## Ba<sub>2</sub>CdSi<sub>2</sub>O<sub>7</sub> (space group P-42<sub>1</sub>m), (102)-oriented surface
ML-r2SCAN results
ionization energy: 5.5 eV

## junction between In<sub>0.5</sub>Al<sub>0.375</sub>Ga<sub>0.125</sub>P and Zn<sub>0.3125</sub>Cd<sub>0.1875</sub>Mg<sub>0.5</sub>Se<sub>0.75</sub>Te<sub>0.25</sub> on a (001) In<sub>0.875</sub>Al<sub>0.125</sub>As substrate
ML-HSE06 + spin-orbit coupling results
remark: this method failed a lab check
valence band offset (In<sub>0.5</sub>Al<sub>0.375</sub>Ga<sub>0.125</sub>P relative to Zn<sub>0.3125</sub>Cd<sub>0.1875</sub>Mg<sub>0.5</sub>Se<sub>0.75</sub>Te<sub>0.25</sub>): 0.5 eV

## TaTi<sub>5</sub>Ni<sub>2</sub>Pd (space group Pmm2)
ML-r2SCAN, quasi-harmonic to first order results
r²SCAN orientation-averaged coefficient of linear thermal expansion at 300 K: 9 ppm/K

## rhombohedral double perovskite Ba<sub>2</sub>BiSbO<sub>6</sub> (0001)/hexagonal ScAl<sub>3</sub>C<sub>3</sub> (0001) heterointerface
ML-r2SCAN+rVV10 with HSE06 band edges results
valence band offset (Ba<sub>2</sub>BiSbO<sub>6</sub> relative to ScAl<sub>3</sub>C<sub>3</sub>): -2.1 eV